Estimated by a model fitted to DFT

Crystal; Theory; Remark; Ideal work of separation [J m-2]
Pd20Te7(11-20)/Co2AlSi2(0001); ML-estimated r²SCAN+rVV10; -; 2.95
P-3m1 TiTe2(0001) on Pnma YF3(101); ML-estimated r²SCAN+rVV10; this method failed a lab check: work of separation; 0.23
ScAl3(110)/NiFe2O4(100) [spinel (110)]; ML-estimated r²SCAN+rVV10; this method failed a lab check: work of separation; 2.83
Tm(10-10)/Zr3Si(100); ML-estimated r²SCAN+rVV10; -; 2.85
CaP(10-10)/SnO(001); ML-estimated r²SCAN+rVV10; -; 0.58
TiAl(101)/YAg(110); ML-estimated r²SCAN+rVV10; -; 2.57
YSi(010)/body-centered cubic W(110); ML-estimated r²SCAN+rVV10; -; 2.56
Bi2MoO6(100)/NaCl(100); ML-estimated r²SCAN+rVV10; -; 0.47